Source of all values: a machine-learned model estimating the named method's output, not calculations or measurements. Some random noise has been added.

Within ML-estimated r2SCAN+rVV10, the impurity-modified work of separation for Cr(110) deposited over 7.6 chromium atoms per square nanometre on Y₂O₃(110) (bixbyite type) (remark: this method failed a lab check: a work of adhesion's change between two substrates) comes to 2.4 J m-2.
For HfO₂(101) (tetragonal zirconia structure) covered first with 1.1e15 atoms/cm² of magnesium and then with TiN(001) (remark: this method failed a lab check: a work of adhesion's change between two substrates), the ML-estimated r2SCAN+rVV10 relaxed work of separation is about 1.11 J m-2.
Checked the ML-estimated r2SCAN work of separation (relaxed separated slabs minus the joined interface, per unit area, with the impurity on its preferred side) for the Os(0001)/ZnO(101̄0) (wurtzite type) stack with a sheet density of 1.4e15 fluorine atoms per cm² between the layers (remark: not checked against measurements) and got 0.7 J m-2.
Here the relaxed separation work (lower of the values for leaving the impurity on the film or on the substrate) for Ba(110) on B-ended VB₂(0001) (aluminium diboride type) with 2.0 atoms/nm² of nitrogen trapped beneath the film (remark: this method has passed no lab check, and failed one on pairs that react) is given by ML-estimated r2SCAN+rVV10 as 2.35 J m-2.
Result for Ag(111) deposited over carbon at 1/3 monolayer coverage on YB₆(111) (calcium hexaboride type) (remark: this method has passed no lab check, and failed one on pairs that react), ML-estimated r2SCAN+rVV10 level, work of separation after relaxation: 1.6 J m-2.
The work of adhesion (energy per area to part the interface into relaxed surfaces, leaving the impurity where the energy is lower) obtained with ML-estimated r2SCAN+rVV10 for RuAl(110) bonded to Mg-ended KMgF₃(001) (cubic perovskite type) with sulfur impurities at 1.3e15 cm⁻² in between (remark: this method failed a lab check: a work of adhesion's change between two substrates) is 0.36 J m-2.
We consider Co(0001) on ZrO₂(001) (baddeleyite structure) with fluorine at 9.9 atoms per nm² where the two meet (remark: this method failed a lab check: a work of adhesion's change between two substrates), for which the ML-estimated r2SCAN+rVV10 work of separation (relaxed, with the impurity staying on whichever surface gives the lower energy) is 1.24 J m-2.
The short answer is that the ML-estimated r2SCAN+rVV10 relaxed work of adhesion for a film of Ta(110) on HfO₂(110) (polar orthorhombic hafnia structure) with an amount of boron equivalent to 0.89 ML at the interface (remark: this method failed a lab check: a work of adhesion's change between two substrates) is about 1.5 J m-2.
With exchange and correlation described by ML-estimated r2SCAN+rVV10, the relaxed work of adhesion for ThO₂(110) (fluorite type) coated with TiN(001), with 0.38 ML of hydrogen at the boundary (remark: this method failed a lab check: a work of adhesion's change between two substrates) is 1.0 J m-2.
In the ML-estimated r2SCAN description of a layer of Au(111) on a substrate of YOF(0001) (rhombohedral oxyfluoride type) with fluorine impurities at 1.0e15 cm⁻² sandwiched between them (remark: not checked against measurements), the relaxed separation energy per unit area is 0.88 J m-2.
What does ML-estimated r2SCAN+rVV10 give for the relaxed work of adhesion of the Ba(110)/LaB₆(111) (calcium hexaboride type) junction incorporating 2.7 atoms of sulfur per square nanometre (remark: this method has passed no lab check, and failed one on pairs that react)? 1.14 J m-2.
Applied to Sr(111) deposited over titanium at a coverage of 1.43 ML on W-ended WC(0001) (tungsten carbide type) (remark: this method has passed no lab check, and failed one on pairs that react), ML-estimated r2SCAN+rVV10 gives the separation energy per unit area (after relaxation, impurity kept on the side that minimizes the energy) as about 1.6 J m-2.
Within ML-estimated r2SCAN+rVV10, the relaxed adhesion energy (work per area to split the interface, minimized over which surface keeps the impurity) for an overlayer of Ni(111) on TaN(001) (rock salt structure) with a sheet density of 1.2e15 fluorine atoms per cm² at the buried interface (remark: this method has passed no lab check, and failed one on pairs that react) comes to 0.86 J m-2.
